Formula	Space group	Case	Method	Antisite pair formation energy (nearby sites) [eV]
RuGa₃V₂Mn₆	Cmmm, no. 65	Ga_Mn–Mn_Ga double antisite, charge: 0	ML-DFT-r2SCAN	0.3
tetragonal silver neodymium fluoride (Ag2NdF6)	No. 136	one silver and one neodymium atom with their lattice sites swapped, charge: 0	ML-DFT-r2SCAN	0.6
SnPd₂Er	Pnma, no. 62	Pd_Sn–Sn_Pd double antisite, charge: 0	ML-DFT-r2SCAN	1.7
TlMg₂AsS₄	R3̄, no. 148	Mg_S–S_Mg double antisite, charge: 0	ML-r²SCAN+rVV10	5.1
Ir₄Cu₃CdO₁₂	Im3̄, no. 204	Cu_Ir–Ir_Cu double antisite, charge: 0	ML-DFT-r2SCAN	1.1
Au₃Pt₂Ag₂Hf₂	Ama2, no. 40	Ag_Pt–Pt_Ag double antisite, charge: 0	ML-DFT-r2SCAN	0.1
W₇Cr	Im3̄m, no. 229	Cr_W–W_Cr double antisite, charge: 0	ML-DFT-r2SCAN	0.0
Li3OsH7	Cm	Os and H on each other's sites, charge: 0	ML-r²SCAN+rVV10	4.2
Ni₃SiO₅	Pnma, no. 62	Si_Ni–Ni_Si double antisite, charge: 0	ML-r²SCAN+U	3.8
Al₂InP₃	Imm2, no. 44	Al_In–In_Al double antisite, charge: 0	ML-DFT-r2SCAN	0.0
ordered Ta₁.₈Nb₀.₂O₅	I4̄, no. 82	Ta_Nb–Nb_Ta double antisite, charge: 0	ML-DFT-r2SCAN	0.0
TaZn9Co2	P4/mmm	Co and Ta on each other's sites, charge: 0	ML-DFT-r2SCAN	0.2
GaZr₂	I4/mmm, no. 139	Ga_Zr–Zr_Ga double antisite, charge: 0	ML-DFT-r2SCAN	1.7
SnAg₂SeS₂	Cc, no. 9	Se_Sn–Sn_Se double antisite, charge: 0	ML-r²SCAN+rVV10	2.4
Ag₂OF₂	C2/m, no. 12	F_O–O_F double antisite, charge: 0	ML-DFT-r2SCAN	2.3
C₈H₈InN₆S₂	P2₁/c, no. 14	N_S–S_N double antisite, charge: 0	ML-r²SCAN+rVV10	0.7
CaMn2O4	I41/amd	Ca and Mn on each other's sites, charge: 0	ML-r²SCAN+U	1.9
YFeO3	R-3c	Y and Fe on each other's sites, charge: 0	ML-r²SCAN+U	2.6
ZnRh₅Mo₄	P4/mmm, no. 123	Mo_Rh–Rh_Mo double antisite, charge: 0	ML-DFT-r2SCAN	0.7
FeScMgSrO₅	Pnma, no. 62	Sr_Fe–Fe_Sr double antisite, charge: 0	ML-r²SCAN+U	3.3
La₃TeO₇	Cmcm, no. 63	La_Te–Te_La double antisite, charge: 0	ML-DFT-r2SCAN	1.2
Ga₃RuSm₃	C2/m, no. 12	Ru_Sm–Sm_Ru double antisite, charge: 0	ML-DFT-r2SCAN	3.0
AuS₂	Fm3̄m, no. 225	Au_S–S_Au double antisite, charge: 0	ML-DFT-r2SCAN	1.3
Cu₂TiAs	I4₁/amd, no. 141	Cu_Ti–Ti_Cu double antisite, charge: 0	ML-DFT-r2SCAN	1.8